By comparison, the ML-estimated fundamental band gap of Cd₀.₀₅Hg₀.₉₅Br₂ (cadmium mercury bromide) is 3.19 eV.

Note that the room-temperature ML-estimated energy gap of Sr₀.₉Ho₀.₁B₆ (strontium holmium boride) (Pm-3m) is 1.15 electron volts.

Students should remember that Fe0.8Mg1.2SiO4 has an ML-estimated band gap of 3.75 eV.

The ML-estimated band gap of RbSrVO₄ (rubidium strontium vanadium oxide) at room temperature is 4.14 eV.

The ML-estimated fundamental band gap of Li₂CaSnO₄ (lithium calcium tin oxide) is 4.64 eV (room temperature).

Re: ML-estimated band gap of Ho₄Ga₀.₉₈Fe₀.₀₂SbO₉
It's 3.9 eV.

Exercise 4. Use the fact that the ML-estimated band gap of Li₀.₁Ag₀.₉LaSiS₄ is 3.85 eV.

Ba2TeO5's ML-estimated band gap energy is 4.4 eV.